Machine-learning estimates, not calculations

Task: estimate the ML-estimated r2SCAN+rVV10 result for Im-3m Mo(111) on top of Cmcm TiSi2(021).
Answer: W_sep 4.42 J m⁻²

Task: estimate the ML-estimated r2SCAN+rVV10 result for Fd-3m MgIn2S4(100) on top of I4/mmm Ca4Sb2O(001).
Answer: W_sep 0.71 J m⁻²

Q: What does ML-estimated r2SCAN+rVV10 give for Ca(111)/wurtzite-type BeO(10−10) (remark: this method failed a lab check: a work of adhesion's change between two substrates)?
A: The W_sep is 0.49 J m⁻².

Task: estimate the ML-estimated r2SCAN+rVV10 result for Fm-3m Cu(110) on top of P63/mmc Na3As(10-10) (remark: this method failed a lab check: work of separation).
Answer: W_sep 1.07 J m⁻²

Task: estimate the ML-estimated r2SCAN+rVV10 result for Fm-3m Li3Sb(111) on top of Fm-3m K2S(111).
Answer: W_sep 0.47 J m⁻²

Task: estimate the ML-estimated r2SCAN+rVV10 result for Fm-3m Ag(111) on top of P63/mmc AgCoO2(0001) (remark: this method failed a lab check: work of separation).
Answer: W_sep 2.12 J m⁻²

Q: What does ML-estimated r2SCAN+rVV10 give for P6/mmm ThNi2(10-11) on top of Im-3m V(110)?
A: The W_sep is 3.89 J m⁻².

Q: What does ML-estimated r2SCAN+rVV10 give for Cmcm ScGe(001) on top of Im-3m W(111)?
A: The W_sep is 3.65 J m⁻².

Q: What does ML-estimated r2SCAN+rVV10 give for Fddd TiSi2(111) on top of I41/amd Sn(110)?
A: The W_sep is 1.41 J m⁻².

Task: estimate the ML-estimated r2SCAN+rVV10 result for Pm-3m SrTl(111) on P3121 GaPO4(0001) (remark: this method failed a lab check: work of separation).
Answer: W_sep 2.67 J m⁻²

Task: estimate the ML-estimated r2SCAN+rVV10 result for P63/mmc Be(0001) on top of I41/a SrZnF4(001) (remark: this method failed a lab check: work of separation).
Answer: W_sep 0.72 J m⁻²

Task: estimate the ML-estimated r2SCAN+rVV10 result for Fm-3m Co2MnGa(100) on top of I-4 Cu2ZnSnSe4(100) (remark: this method failed a lab check: work of separation).
Answer: W_sep 2.49 J m⁻²

Q: What does ML-estimated r2SCAN+rVV10 give for C2/m Al2O3(100) on top of P4/nmm ThOTe(001)?
A: The W_sep is 0.3 J m⁻².

Task: estimate the ML-estimated r2SCAN+rVV10 result for I41/amd HfSiO4(110) on top of Fm-3m KCl(100).
Answer: W_sep 0.29 J m⁻²

Q: What does ML-estimated r2SCAN+rVV10 give for P4/mcc NbTe4(110) on top of Fm-3m Ir(110)?
A: The W_sep is 2.41 J m⁻².

Task: estimate the ML-estimated r2SCAN+rVV10 result for C2/c LuNbO4(010) on top of P-3m1 MgI2(0001).
Answer: W_sep 0.25 J m⁻²

Q: What does ML-estimated r2SCAN+rVV10 give for P63/mmc Mg(0001) on top of Pm-3m PdCu3(111)?
A: The W_sep is 2.61 J m⁻².

Q: What does ML-estimated r2SCAN+rVV10 give for V(110) on WSi2(101) (molybdenum disilicide structure) (remark: this method has passed no lab check, and failed one on pairs that react)?
A: The W_sep is 4.55 J m⁻².

Q: What does ML-estimated r2SCAN+rVV10 give for Im-3m Ta(100) on Cmcm TaB(010)?
A: The W_sep is 7.09 J m⁻².

Q: What does ML-estimated r2SCAN+rVV10 give for Cmcm ZrGe2(010) on top of Amm2 BaTiO3(010) (remark: this method failed a lab check: work of separation)?
A: The W_sep is 1.58 J m⁻².

Q: What does ML-estimated r2SCAN+rVV10 give for P63/mmc Ru(10-10) on top of P-6m2 TaN(10-10)?
A: The W_sep is 3.27 J m⁻².

Q: What does ML-estimated r2SCAN+rVV10 give for Tl(0001)/orthorhombic perovskite-type SrHfO3(001) (remark: this method failed a lab check: a work of adhesion's change between two substrates)?
A: The W_sep is 0.62 J m⁻².

Q: What does ML-estimated r2SCAN+rVV10 give for Pnnm CuSe2(001) on top of Pnma YCuS2(100) (remark: this method failed a lab check: work of separation)?
A: The W_sep is 0.88 J m⁻².

Q: What does ML-estimated r2SCAN+rVV10 give for Pm-3m NbIr3(110) on top of P-4m2 AlGaAs2(100) [zincblende (110)] (remark: this method failed a lab check: work of separation)?
A: The W_sep is 3.85 J m⁻².